Approximate values from a learned model for known or invented materials (not calculations).

Q: What does ML-DFT (r2SCAN) give for a neutral missing Ag atom in LiAgSc2O4 (P-3m1) (in the silver-rich limit)?
A: The formation energy is 1.6 eV.

Task: estimate the ML-DFT (r2SCAN) result for a neutral missing Sc atom in Sc2GeSe (Cmcm) (in the scandium-rich limit).
Answer: formation energy 1.7 eV

Task: estimate the ML-DFT (r2SCAN) result for a neutral As vacancy in Ti3Co4As4 (Pm) (As-rich).
Answer: formation energy 3.2 eV

Task: estimate the ML-DFT (r2SCAN) result for a neutral missing Pb atom in Pb2Re2O7 pyrochlore (in the lead-rich limit).
Answer: formation energy 1.2 eV

Q: What does ML-r²SCAN+rVV10 give for a neutral S vacancy in MgZnS2 (R3m) (S-rich)?
A: The formation energy is 4.2 eV.

Q: What does ML-DFT (r2SCAN) give for a neutral Ge vacancy in Ba2Zn4GeSi3 (P-4m2) (Ge-rich)?
A: The formation energy is 0.8 eV.

Q: What does ML-DFT (r2SCAN) give for a neutral missing Th atom in ThHgBiTe (Cmce) (in the thorium-rich limit)?
A: The formation energy is 3.2 eV.

Q: What does ML-DFT (r2SCAN) give for a neutral missing Ac atom in Ac2O2Te (I4/mmm) (in the actinium-rich limit)?
A: The formation energy is 9.7 eV.

Task: estimate the ML-r²SCAN+rVV10 result for a neutral missing Se atom in Al2ZrSe3 (P21/m) (in the selenium-rich limit).
Answer: formation energy 3.4 eV

Q: What does ML-hybrid DFT (HSE06) give for a neutral missing O atom in Li2Fe(CO3)2 (P21/c) (in the oxygen-rich limit)?
A: The formation energy is 4.5 eV.

Task: estimate the ML-DFT (r2SCAN) result for a neutral missing N atom in Ca4CePu3N8 (R-3m) (in the nitrogen-rich limit).
Answer: formation energy 2.2 eV

Task: estimate the ML-r²SCAN+rVV10 result for a neutral missing Hf atom in Hf2Pt2SeS7 (P1) (in the hafnium-rich limit).
Answer: formation energy 7.8 eV

Q: What does ML-r²SCAN+rVV10 give for a neutral missing N atom in Mg2AcN (P4/nmm) (in the nitrogen-rich limit)?
A: The formation energy is 3.0 eV.

Task: estimate the ML-r²SCAN+rVV10 result for a neutral Cd vacancy in CdZnSiTe4 (I-4) (Cd-rich).
Answer: formation energy 2.4 eV

Task: estimate the ML-r²SCAN+U result for a neutral missing O atom in Li4Fe3CrO8 (P-4m2) (in the oxygen-rich limit).
Answer: formation energy 4.4 eV

Q: What does ML-r²SCAN+U give for a neutral missing O atom in NiTiMoO6 (Pna21) (in the oxygen-rich limit)?
A: The formation energy is 3.9 eV.

Q: What does ML-DFT (r2SCAN) give for a neutral missing S atom in ScGaS2 (P63/mmc) (in the sulfur-rich limit)?
A: The formation energy is 3.7 eV.

Task: estimate the ML-DFT (r2SCAN) result for a neutral missing N atom in Fe3Co3Ni2N4 (Pm) (in the nitrogen-rich limit).
Answer: formation energy 0.2 eV

Task: estimate the ML-DFT (r2SCAN) result for a neutral missing Ta atom in TaNi3 (Pm-3m) (in the tantalum-rich limit).
Answer: formation energy 0.5 eV

Task: estimate the ML-DFT (r2SCAN) result for a neutral missing O atom in GdNi3O6 (Pbca) (in the oxygen-rich limit).
Answer: formation energy 1.9 eV

Task: estimate the ML-DFT (r2SCAN) result for a neutral Cs vacancy in CsNbO3 (P4mm) (Cs-rich).
Answer: formation energy 4.7 eV

Q: What does ML-DFT (r2SCAN) give for a neutral Hf vacancy in Hf2LaCu6 (P6/mmm) (Hf-rich)?
A: The formation energy is 2.5 eV.

Q: What does ML-DFT (r2SCAN) give for a neutral In vacancy in InGeSe (R-3m) (In-rich)?
A: The formation energy is 2.6 eV.

Q: What does ML-DFT (r2SCAN) give for a neutral Sr vacancy in Sr2MgCuCd2P4 (C2/m) (Sr-rich)?
A: The formation energy is 4.7 eV.

Q: What does ML-r²SCAN+U give for a neutral missing Mo atom in AlMoSe4 (C2/m) (in the molybdenum-rich limit)?
A: The formation energy is 4.4 eV.

Q: What does ML-DFT (r2SCAN) give for a neutral missing Sn atom in V3Fe3Sn4 (C2/m) (in the tin-rich limit)?
A: The formation energy is 1.6 eV.

Task: estimate the ML-DFT (r2SCAN) result for a neutral missing Sb atom in La2PdSb (Amm2) (in the antimony-rich limit).
Answer: formation energy 3.7 eV

Task: estimate the ML-DFT (r2SCAN) result for a neutral missing Se atom in HgAl4P4Se (R3m) (in the selenium-rich limit).
Answer: formation energy 1.4 eV

Task: estimate the ML-DFT (r2SCAN) result for a neutral missing C atom in Ti19Cd6SiC9 (R-3m) (in the carbon-rich limit).
Answer: formation energy 3.2 eV

Task: estimate the ML-HSE06+D3 result for a neutral missing S atom in Bi2CaS4 (R-3m) (in the sulfur-rich limit).
Answer: formation energy 2.1 eV

Q: What does ML-DFT (r2SCAN) give for a neutral missing Ta atom in Ta5Mo4Pd (P4/mmm) (in the tantalum-rich limit)?
A: The formation energy is 3.1 eV.

Q: What does ML-DFT (r2SCAN) give for a neutral missing Al atom in Hf2InAl (P4/mmm) (in the aluminum-rich limit)?
A: The formation energy is 2.6 eV.